{"compound": "Be2Cd3Hg4Te9", "space_group": "P-1, #2", "system": "at 300 K", "method": "ML-DFT-r2SCAN", "κ_L [W m⁻¹ K⁻¹]": 0.6}
{"compound": "Ca2Pd4Zn", "space_group": "R-3m, #166", "method": "ML-DFT-r2SCAN", "small-sphere absorption in water over the 700–1350 nm range [μm²/μm³]": 5.9}